Machine-learning estimates, not calculations

Q: What does surrogate HSE06 give for a defect pair of a lithium interstitial defect and the silicon vacancy (Li_i–V_Si) in 4H-SiC?
A: The binding energy E_b (> 0 is attractive) for (V_Si-Li_i)[3-] from V_Si[4-] + Li_i[+] is 4.67 eV.

Q: What does ML-HSE06 give for a defect pair of niobium incorporated on the silicon sublattice and boron incorporated on the silicon sublattice (Nb_Si–B_Si) in α-quartz SiO2 (P3_221)?
A: The binding energy E_b (> 0 is attractive) for Fermi energy at the conduction band edge is -0.49 eV.

Q: What does ML-HSE06 give for a defect pair of lanthanum incorporated on the zirconium sublattice and indium incorporated on the zirconium sublattice (La_Zr–In_Zr) in baddeleyite (ZrO2) (remark: shallow levels aren't counted)?
A: The (0/2-) thermodynamic transition level above the valence band edge is 1.31 eV.

Q: What does ML-HSE06 give for a defect pair of a vanadium interstitial defect and lutetium incorporated on the hafnium sublattice in monoclinic HfO2 (remark: shallow levels aren't counted)?
A: The (0/-) thermodynamic transition level above the valence band edge is 4.25 eV.

Task: estimate the ML-estimated HSE06 result for a defect pair of a vanadium interstitial defect and a copper interstitial defect in alpha-Al2O3.
Answer: binding energy E_b (> 0 is attractive) for (Cu_i-vanadium_i)[3+] from Cu_i[+] + vanadium_i[2+] -0.3 eV

Q: What does surrogate HSE06 give for a defect pair of a beryllium interstitial defect and silicon incorporated on the gallium sublattice (Be_i–Si_Ga) in β-Ga2O3 (C2/m) (remark: shallow levels aren't counted)?
A: The (3+/+) thermodynamic transition level above the valence band edge is 3.75 eV.

Q: What does surrogate HSE06 give for a defect pair of a nickel interstitial defect and silicon incorporated on the gallium sublattice (Ni_i–Si_Ga) in GaN?
A: The binding energy E_b (> 0 is attractive) for (Si_Ga-Ni_i)[2+] from Si_Ga[+] + Ni_i[+] is -0.6 eV.

Q: What does ML-HSE06 give for a defect pair of tellurium incorporated on the oxygen sublattice and phosphorus incorporated on the lanthanum sublattice (Te_O–P_La) in hexagonal La2O3 (P-3m1) (remark: shallow levels aren't counted)?
A: The (0/2-) thermodynamic transition level above the valence band edge is 4.29 eV.

Q: What does surrogate HSE06 give for a defect pair of nickel incorporated on the boron sublattice and molybdenum incorporated on the boron sublattice (Ni_B–Mo_B) in h-BN (P6_3/mmc)?
A: The binding energy E_b (> 0 is attractive) for Fermi energy at the valence band edge is 0.66 eV.